Machine-learning estimates.

| Compound | Space group | Method | Electron effective mass for density of states calculations [mₑ] |
|---|---|---|---|
| Mn2O7Cl6 | P-1, triclinic | ML-r2SCAN+rVV10 | 5.8 |
| Ba2Co3Ge4F18 | C2/c | ML-r2SCAN+U | 15.9 |
| CsLiMgH4 | Cm | ML-r2SCAN meta-GGA | 1.09 |
| Cs2GeCl5F | I4mm, tetragonal | ML-r2SCAN+rVV10 | 0.59 |
| NaAg7Sb8O24 | Cm, monoclinic | ML-r2SCAN meta-GGA | 0.27 |
| Ca2InCuO6 | P21/c, monoclinic | ML-r2SCAN meta-GGA | 3.7 |
| Ho(SO3)Br | Pnma, orthorhombic | ML-r2SCAN meta-GGA | 8.3 |
| KRbLaBiSe4 | P21/c | ML-r2SCAN+rVV10 | 0.85 |
| Sr3Mg2F10 | P-6m2, hexagonal | ML-r2SCAN meta-GGA | 0.55 |
| SnNS | P21/c, monoclinic | ML-r2SCAN+rVV10 | 1.21 |
| Sr3(BO3)(AsO4) | P3112, trigonal | ML-r2SCAN meta-GGA | 0.56 |
| B14H9ClN2 | P21, monoclinic | ML-r2SCAN+rVV10 | 5.5 |
| NaLi2Cu6P3Se12 | Pmn21, orthorhombic | ML-r2SCAN+rVV10 | 1.00 |
| LaAgSn2Te4 | P2/m | ML-r2SCAN+rVV10 | 0.69 |
| MnO(TeO4) | Pnma, orthorhombic | ML-r2SCAN+U | 2.8 |
| NaFe4O9 | P4/n, tetragonal | ML-r2SCAN+U | 3.7 |